LiInTe (space group Pmn21) by ML-r2SCAN -> average electron effective mass 0.29 m_e
BaSr2MnSe4 (space group #63) by ML-r2SCAN+rVV10 -> average electron effective mass 0.62 m_e